Surrogate-model predictions

Formula & Theory & Remark & Work of separation per unit area [J/m2] \\
\hline
cubic LaCd(111) deposited on rhombohedral AlF3(0001) & ML-predicted r2SCAN+rVV10 & this method failed a lab check: work of separation & 1.71 \\
P-3m1 Ba5Nb4O15(0001) on Pbam Ca2SnO4(010) & ML-predicted r2SCAN+rVV10 & - & 1.01 \\
tetragonal Sn(100) deposited on B2 TiTc(110) & ML-predicted r2SCAN+rVV10 & - & 3.21 \\
cubic BaMoO3(100) deposited on tetragonal TiAl(101) & ML-predicted r2SCAN+rVV10 & - & 2.94 \\
monoclinic YNbO4(010) deposited on cubic K2Pt(110) & ML-predicted r2SCAN+rVV10 & - & 0.73 \\
orthorhombic PtSi(101) deposited on bcc Nb(111) & ML-predicted r2SCAN+rVV10 & - & 4.05 \\
cubic InP(110) deposited on perovskite SrBiO3(10-1) & ML-predicted r2SCAN+rVV10 & - & 1.95 \\
monoclinic NbAs2(10-1) deposited on bcc K(110) & ML-predicted r2SCAN+rVV10 & - & 1.26 \\
L21 Co2FeAl(110) deposited on monoclinic Sb2AsS2(20-1) & ML-predicted r2SCAN+rVV10 & this method failed a lab check: work of separation & 1.63 \\
I-42d ZnSnSb2(101) on I-42d CuBSe2(101) & ML-predicted r2SCAN+rVV10 & - & 0.99 \\
hexagonal Pd2Si(0001) deposited on rhombohedral SrSn2As2(0001) & ML-predicted r2SCAN+rVV10 & - & 1.28 \\
P63/mcm Hf5Si3(0001) on P-3m1 AgScSe2(0001) & ML-predicted r2SCAN+rVV10 & this method failed a lab check: work of separation & 2.6 \\